| compound | space group | case | functional | result |
|---|---|---|---|---|
| H11C7N4O4 | No. 19 | - | ML-r²SCAN+rVV10 | estimated band gap with spin-orbit coupling 3.43 eV |
| HfSSe | No. 164 | for T = 300 K | ML-r²SCAN+rVV10 | lattice thermal conductivity in 100 nm grains 5.2 W/(m K) |
| Cu2GeMgS3Te | No. 8 | - | ML-DFT (r2SCAN) | elastic constant (C66) 18.1 GPa |
| AsPS2 | No. 194 | - | ML-DFT (r2SCAN) | estimated band gap with spin-orbit coupling 1.24 eV |